Machine-learning estimates, not calculations

Crystal  Space group  Case  Functional  Remark  Result
germanium  -  interstitial Be directly beside the Bi-on-Ge substitution  ML-HSE06  -  binding energy with the Fermi level at the valence band's top -0.33 eV
wurtzite ZnO  P63mc  nearest-neighbour configuration of Cu substituting for Zn and the Ti_Zn substitutional defect  ML-HSE06  -  binding energy of the +2 complex 0.16 eV
Al2O3  -  W(i), q = +6, corundum  ML-r2SCAN  -  hopping barrier for long-range diffusion 4.24 eV
h-BN  P63/mmc  nearest-neighbour pair of one F atom in place of a host N atom and C on the B sublattice  ML-HSE06  -  binding energy for all-neutral constituents 1.63 eV
rutile SnO2  -  nearest-neighbor pair of a Ti atom occupying a Sn site and Ta in place of one Sn atom  ML-estimated HSE06  shallow levels aren't counted  position of the +2/+1 level above the VBM 0.08 eV
monoclinic ZrO2  P21/c  nearest-neighbor pair of a chlorine atom at an interstitial site and fluorine replacing an oxygen atom  ML-estimated HSE06  -  neutral binding energy 2.06 eV
monoclinic HfO2  -  1NN complex of P at a site normally held by O with Nb substituting for Hf  ML-HSE06  -  reaction energy gain for Nb_Hf(+1) + P_O(+7) → Nb_Hf–P_O(+8) -1.14 eV
4H-SiC  -  nickel interstitial beside zinc replacing a carbon atom  ML-predicted HSE06  -  binding energy (positive if they attract) (Zn_C(-1) + Ni_i(0) → Zn_C–Ni_i(-1)) 1.36 eV
anatase TiO2  -  Na on Ti's site next to P on O's site  surrogate HSE06  shallow levels aren't counted  0/-1 level relative to the VBM 3.07 eV
low quartz (SiO2)  -  N at a site normally held by O immediately neighbouring the Se_O substitutional defect  estimated HSE06  -  equilibrium binding energy at the conduction band's bottom 0.18 eV
wurtzite GaN  -  nearest-neighbour pair of a single C interstitial and Si occupying one N site  ML-HSE06  -  binding energy (positive if they attract) (Fermi level at the conduction band's bottom) 0.63 eV
diamond cubic Si  Fd-3m  complex of a missing silicon atom and a chromium atom at an interstitial site  ML-predicted HSE06  -  binding energy for all-neutral constituents 2.87 eV